Surrogate-model predictions

Crystal & Space group & Case & Method & Result \\
\hline
ZnS & - & Hf atom at an interstitial site [+4], zinc-blende & surrogate HSE06 & kinetic barrier to long-range diffusion 1.89 eV \\
diamond cubic Si & Fd-3m & N on Si's site next to O on Si's site & ML-HSE06 & energy gain upon N_Si(0) + O_Si(0) → N_Si–O_Si(0) 2.67 eV \\